At the ML-r²SCAN level, amorphous Hf87Sr7Ag6 oxynitride with 17% N (remark: a learned potential made the glass) shows a static dielectric constant of 20.4.
According to ML-r²SCAN, 89.5TiO2–10.5Sc2O3 glass (mol%) (remark: a learned potential made the glass) has a static dielectric constant of 29.6.
According to ML-r²SCAN, 68.9SiO2–11.1Ga2O3–20GeO2 glass (mol%) (remark: a learned potential made the glass) has a static dielectric constant of 4.95.
At the ML-r²SCAN level, amorphous Hf70Si30 oxynitride with 31% N (remark: a learned potential made the glass) shows a static dielectric constant of 16.6.